* Al2O3–MgO glass (58.7 mol% Al2O3, 41.3 mol% MgO): ML-r2SCAN with HSE06's shift (remark: a learned potential made the glass; this method failed a lab check) predicted Tauc gap energy ET 5.16 eV